Surrogate-model predictions

{"formula": "rhombohedral BaTiO3(11-20) covered by perovskite KMgH3(110)", "xc": "ML-predicted r²SCAN+rVV10", "work of separation (WoS) [J m-2]": 2.08}